## C1 O4 Zr1 [P2, no. 3]
ML-r²SCAN results
static εr: 13.2

## CaNi(AsO4)(OH) [P212121]
ML-r²SCAN results
static εr: 9.2

## Ba1 Se4 V1 [P2_1/c, no. 14]
ML-r2SCAN+rVV10 results
static εr: 13.1

## Ge2 O6 Ti1 [C2/c, no. 15]
ML-r2SCAN+U and HSE06 results
static εr: 11.9

## K1 La1 O2 [R-3m, no. 166]
ML-HSE06 results
static εr: 18.4

## In1 Ir1 Na2 S6 Te1 [P-6, no. 174]
ML-r2SCAN and HSE06 results
static εr: 16.9

## Ba4CeRu3O12 [R-3m]
ML-r2SCAN and PBEsol+U results
static εr: 35.1

## I6 Rb2 Se1 [Fm-3m, no. 225]
ML-r2SCAN and r2SCAN+rVV10 results
static εr: 12.1